Machine-learning estimates, not calculations

Within estimated r2SCAN+rVV10, Fm-3m Rh(111) on Pmmn Cu3Sn(100) is found to have a work of separation per unit area of 4.1 J m⁻².
Within estimated r2SCAN+rVV10, P-3m1 SrZn2P2(10-11) on P42/mnm SnO2(100) is found to have a work of separation per unit area of 0.9 J m⁻².
Within estimated r2SCAN+rVV10, the α-W (111)/RuO2 (100) interface is found to have a work of separation per unit area of 4.4 J m⁻².
Within estimated r2SCAN+rVV10, R-3m PdCoO2(0001) on P3121 GeO2(10-10) (remark: this method failed a lab check: work of separation) is found to have a work of separation per unit area of 3.8 J m⁻².
Within estimated r2SCAN+rVV10, Mg(0001) on TaN-ended TaN(11−21) (ε-TaN structure) (remark: this method has passed no lab check, and failed one on pairs that react) is found to have an interface separation energy of 2.3 J m⁻².
Within estimated r2SCAN+rVV10, the Y2C (0001)/hexagonal GaN (10-10) interface (remark: this method failed a lab check: work of separation) is found to have a work of separation per unit area of 2.7 J m⁻².
Within estimated r2SCAN+rVV10, I4/mmm WSi2(101) on Fm-3m AcH2(111) is found to have a work of separation per unit area of 1.8 J m⁻².
the Fe (100)/MgI2 (01-11) interface was studied in estimated r2SCAN+rVV10 (remark: this method failed a lab check: work of separation), where its work of separation per unit area equals 0.8 J m⁻².
Within estimated r2SCAN+rVV10, Pm-3m TmAu(111) on Fm-3m LiCl(100) (remark: this method failed a lab check: work of separation) is found to have a work of separation per unit area of 0.6 J m⁻².
RuAl(110) on Zr-ended SrZrO3(101) (orthorhombic perovskite structure) was studied in estimated r2SCAN+rVV10 (remark: this method failed a lab check: a work of adhesion's change between two substrates), where its interface separation energy equals 1.5 J m⁻².
the WN (0001)/Al (111) interface was studied in estimated r2SCAN+rVV10, where its work of separation per unit area equals 5.4 J m⁻².
the RuB2 (001)/Ru7B3 (10-10) interface was studied in estimated r2SCAN+rVV10, where its work of separation per unit area equals 5 J m⁻².
the Co2AlSi2 (11-20)/Pt2Ge3 (100) interface was studied in estimated r2SCAN+rVV10, where its work of separation per unit area equals 2.7 J m⁻².
the HfSiS (001)/V3Ge (100) interface was studied in estimated r2SCAN+rVV10, where its work of separation per unit area equals 1.9 J m⁻².
the CoGa (110)/Hf (0001) interface was studied in estimated r2SCAN+rVV10, where its work of separation per unit area equals 4.2 J m⁻².
the TiSi (210)/TaO2 (100) interface was studied in estimated r2SCAN+rVV10, where its work of separation per unit area equals 1.6 J m⁻².
Al(001) on MgF2(101) (rutile structure) was studied in estimated r2SCAN+rVV10 (remark: this method failed a lab check: a work of adhesion's change between two substrates), where its interface separation energy equals 0.3 J m⁻².
Within estimated r2SCAN+rVV10, the Pt (111)/ErNiSb (110) interface (remark: this method failed a lab check: work of separation) is found to have a work of separation per unit area of 3.5 J m⁻².
the NbGa3 (001)/MnAs (10-10) interface was studied in estimated r2SCAN+rVV10, where its work of separation per unit area equals 2 J m⁻².
Within estimated r2SCAN+rVV10, the TaC (100)/PtAl (100) interface is found to have a work of separation per unit area of 1.8 J m⁻².
the Pd4Se (110)/Au (100) interface was studied in estimated r2SCAN+rVV10, where its work of separation per unit area equals 3.1 J m⁻².
the Ti3B4 (001)/Si (110) interface was studied in estimated r2SCAN+rVV10 (remark: this method failed a lab check: work of separation), where its work of separation per unit area equals 3.3 J m⁻².
the MoP2 (010)/LaOF (100) interface was studied in estimated r2SCAN+rVV10 (remark: this method failed a lab check: work of separation), where its work of separation per unit area equals 0.5 J m⁻².
Within estimated r2SCAN+rVV10, the Cu (110)/BiPO4 (0001) interface (remark: this method failed a lab check: work of separation) is found to have a work of separation per unit area of 1.1 J m⁻².
the Pd2B (101)/InF3 (11-20) interface was studied in estimated r2SCAN+rVV10 (remark: this method failed a lab check: work of separation), where its work of separation per unit area equals 0.6 J m⁻².
Fm-3m ThN(100) on Fm-3m YH2(111) was studied in estimated r2SCAN+rVV10, where its work of separation per unit area equals 1.2 J m⁻².
Within estimated r2SCAN+rVV10, the SrNb2O6 (010)/Bi2In4S9 (001) interface is found to have a work of separation per unit area of 0.9 J m⁻².
Within estimated r2SCAN+rVV10, the In (110)/Ge (110) interface (remark: this method failed a lab check: work of separation) is found to have a work of separation per unit area of 1.6 J m⁻².
Pnma Pd3B(010) on F-43m GaAs(110) was studied in estimated r2SCAN+rVV10 (remark: this method failed a lab check: work of separation), where its work of separation per unit area equals 1.7 J m⁻².
I4/mmm VNi3(001) on Fm-3m RbI(100) was studied in estimated r2SCAN+rVV10 (remark: this method failed a lab check: work of separation), where its work of separation per unit area equals 0.6 J m⁻².
the ZrTe2 (0001)/Li3N (10-10) interface was studied in estimated r2SCAN+rVV10 (remark: this method failed a lab check: work of separation), where its work of separation per unit area equals 0.6 J m⁻².
Within estimated r2SCAN+rVV10, P63/mmc CrSb(10-10) on Pnma BaCO3(001) (remark: this method failed a lab check: work of separation) is found to have a work of separation per unit area of 0.3 J m⁻².